Output of a DFT surrogate for possibly hypothetical materials (not first-principles results)

formula; space group; system; method; remark; result
InW on amorphous SiO2; -; -; ML-DFT-r2SCAN; a learned potential made the glass; unrelaxed work of separation 0.07 J/m²
barium vanadium oxide (BaV2O5); Pmmn; -; ML-r²SCAN+U and HSE06; -; ε_s 9.8
ScHf6N8; Fm-3m; -; ML-DFT-r2SCAN; -; E_form -1.96 eV per atom
K4Ga9Ge4Pt3; Cmmm; (131) surface; ML-DFT-r2SCAN; -; vacuum work function 3.37 eV
Fe8O15; C2/m; -; ML-DFT-PBEsol; -; E_form -1.28 eV per atom
SrCaGe2P4; I-4; -; ML-DFT-r2SCAN; -; optical dielectric constant 9.3
In0.375Ga0.625As0.125P0.875–In0.4375Ga0.5625As0.4375P0.5625 heterointerface, (110) orientation, at the in-plane lattice constant of GaAs; -; -; ML-HSE06 + SOC; this method failed a lab check; ΔE_v (first layer relative to the second layer) -0.23 eV
CaPt3Sc intermetallic; P4mm; -; ML-DFT-r2SCAN; -; bulk resistivity at room temperature 8.2 uOhm cm
barium tin oxide (Ba3Sn2O7); Cmcm; migration of the O vacancy, ion charge: -2, path: the easiest; ML-r²SCAN on a learned potential's paths; -; E_mig 0.60 eV
sodium niobate–Ba0.5Sr0.5TiO3 heterointerface, (001) orientation, at the in-plane lattice constant of Bi0.5Y0.5Ga0.25Sc0.75O3; -; -; an ML model of a dielectric-dependent hybrid + SOC; this method failed a lab check; ΔE_v (first layer relative to the second layer) -0.25 eV
IrSF; P4/nmm; -; ML-DFT-r2SCAN; -; G-modulus 47.2 GPa
Pm-3m potassium zinc fluoride (100)/P4_2/mnm titanium dioxide (100) junction; -; -; ML-r²SCAN+rVV10; this method failed a lab check; ideal work of separation 0.95 J/m²
Ba2InSnS5; Cmc21; -; ML-r²SCAN+rVV10; -; plasma frequency 1.78 eV
yttrium niobium vanadium oxide (Y7NbV8O32); I-4; -; ML-DFT-r2SCAN; -; predicted energy band gap 0.37 eV
Sr3F8; Cm; -; ML-DFT-r2SCAN; -; conduction-band effective mass 14.9 mₑ
hafnium vanadium rhodium carbide (Hf3V8Rh2C7); R-3m; -; ML-DFT-r2SCAN; -; E_form -0.70 eV per atom